Output of a DFT surrogate

## Ge0.65625Si0.34375/Ge0.5625Si0.4375 (substrate: Si0.25Ge0.75(001))
ML-HSE06+SOC results
remark: this method failed a lab check
hole barrier from Si0.34375Ge0.65625 into Si0.4375Ge0.5625: 0.05 eV

## Ge0.875Si0.125/AlSb0.4375As0.5625 (substrate: Si0.955Ge0.045(110))
ML-HSE06+SOC results
remark: this method failed a lab check
hole barrier from Si0.125Ge0.875 into AlAs0.5625Sb0.4375: 0.40 eV

## AlSb/Ga0.375Al0.625Sb (substrate: In0.125Al0.875Sb(001))
ML-HSE06+SOC results
remark: this method failed a lab check
hole barrier from AlSb into Al0.625Ga0.375Sb: -0.20 eV

## Mg0.5Zn0.5Se/GaP0.375As0.625 (substrate: GaP(001))
ML-HSE06+SOC results
remark: this method failed a lab check
hole barrier from Zn0.5Mg0.5Se into GaAs0.625P0.375: -1.12 eV

## Al0.8125Ga0.1875As0.125P0.875/In0.1875Al0.8125As0.5625P0.4375 on GaAs0.8125P0.1875(001)
ML-HSE06+SOC results
remark: this method failed a lab check
hole barrier from Al0.8125Ga0.1875As0.125P0.875 into In0.1875Al0.8125As0.5625P0.4375: -0.18 eV

## AlP/Al0.625Ga0.375As0.5P0.5 (substrate: GaAs0.875P0.125(110))
ML-HSE06+SOC results
remark: this method failed a lab check
hole barrier from AlP into Al0.625Ga0.375As0.5P0.5: -0.42 eV

## MgS0.125Se0.8125Te0.0625/InP (substrate: GaP0.5Sb0.5(001))
ML-HSE06+SOC results
remark: this method failed a lab check
hole barrier from MgS0.125Se0.8125Te0.0625 into InP: -1.01 eV

## Ga0.3125In0.6875As/GaAs (substrate: In0.375Ga0.625As(001))
ML-HSE06+SOC results
remark: this method failed a lab check
hole barrier from In0.6875Ga0.3125As into GaAs: 0.00 eV

## Ga0.625In0.375As/GaSb0.0625As0.9375 (substrate: In0.962Ga0.038P(110))
ML-HSE06+SOC results
remark: this method failed a lab check
hole barrier from In0.375Ga0.625As into GaAs0.9375Sb0.0625: -0.15 eV

## AlAs0.75Sb0.25/GaAs0.6875P0.3125 on In0.25Ga0.75As(001)
ML-HSE06+SOC results
remark: this method failed a lab check
hole barrier from AlAs0.75Sb0.25 into GaAs0.6875P0.3125: -0.20 eV

## Al0.8125In0.1875Sb/Ga0.75In0.25Sb (substrate: GaAs(001))
ML-HSE06+SOC results
remark: this method failed a lab check
hole barrier from In0.1875Al0.8125Sb into In0.25Ga0.75Sb: -0.38 eV

## MgTe0.125S0.875/Ge (substrate: GaAs(001))
ML-HSE06+SOC results
remark: this method failed a lab check
hole barrier from MgS0.875Te0.125 into Ge: -2.10 eV

## Zn0.375Cd0.625Se/InP0.8125Sb0.1875 on InP(001)
ML-HSE06+SOC results
remark: this method failed a lab check
hole barrier from Zn0.375Cd0.625Se into InP0.8125Sb0.1875: -0.82 eV

## In0.375Ga0.625As0.5625P0.4375/In0.5Al0.5As0.25P0.75 on GaAs(001)
ML-HSE06+SOC results
remark: this method failed a lab check
hole barrier from In0.375Ga0.625As0.5625P0.4375 into In0.5Al0.5As0.25P0.75: 0.45 eV

## AlSb/InAs0.875Sb0.125 on InP(110)
ML-HSE06+SOC results
remark: this method failed a lab check
hole barrier from AlSb into InAs0.875Sb0.125: 0.12 eV

## Al0.625In0.375P/Ga0.6875In0.3125P (substrate: GaP(110))
ML-HSE06+SOC results
remark: this method failed a lab check
hole barrier from In0.375Al0.625P into In0.3125Ga0.6875P: -0.32 eV

## Si0.90625Ge0.0625Sn0.03125/Si (substrate: Si0.5Ge0.5(001))
ML-HSE06+SOC results
remark: this method failed a lab check
hole barrier from Si0.90625Ge0.0625Sn0.03125 into Si: 0.07 eV

## InSb0.625P0.375/In0.25Al0.3125Ga0.4375Sb (substrate: In0.625Ga0.375Sb(001))
ML-HSE06+SOC results
remark: this method failed a lab check
hole barrier from InP0.375Sb0.625 into In0.25Al0.3125Ga0.4375Sb: -0.14 eV

## AlSb/AlSb0.9375As0.0625 (substrate: In0.5Al0.5As(001))
ML-HSE06+SOC results
remark: this method failed a lab check
hole barrier from AlSb into AlAs0.0625Sb0.9375: 0.05 eV

## Zn0.875Mg0.125S0.6875Se0.25Te0.0625/Hg0.5625Zn0.125Mg0.3125S0.875Se0.125 (substrate: GaAs(001))
ML-HSE06+SOC results
remark: this method failed a lab check
hole barrier from Zn0.875Mg0.125S0.6875Se0.25Te0.0625 into Hg0.5625Zn0.125Mg0.3125S0.875Se0.125: 0.18 eV

## Ga0.5Al0.5As/In0.1875Al0.375Ga0.4375P (substrate: GaAs(001))
ML-HSE06+SOC results
remark: this method failed a lab check
hole barrier from Al0.5Ga0.5As into In0.1875Al0.375Ga0.4375P: 0.31 eV

## In0.125Al0.875As0.0625P0.9375/AlAs on Ge(110)
ML-HSE06+SOC results
remark: this method failed a lab check
hole barrier from In0.125Al0.875As0.0625P0.9375 into AlAs: -0.29 eV

## Si0.8125Ge0.1875/Si0.25Ge0.75 on Si0.25Ge0.75(001)
ML-HSE06+SOC results
remark: this method failed a lab check
hole barrier from Si0.8125Ge0.1875 into Si0.25Ge0.75: -0.31 eV

## In0.1875Al0.8125As0.875Sb0.125/In0.5Al0.375Ga0.125As on GaSb(001)
ML-HSE06+SOC results
remark: this method failed a lab check
hole barrier from In0.1875Al0.8125As0.875Sb0.125 into In0.5Al0.375Ga0.125As: -0.02 eV